Estimated by a model fitted to DFT

Compound, Functional, Work of separation [J/m²]
R-3m Sr2NBr(10-14) on P63/mmc BaAgP(0001), surrogate r2SCAN+rVV10, 0.51
HfN(100) on Mo3Ge(100), surrogate r2SCAN+rVV10, 3.03
P4/mmm MnPd(110) on Immm V3B4(112), surrogate r2SCAN+rVV10, 3.52
TiC(100) on Ni3Si(100), surrogate r2SCAN+rVV10, 3.88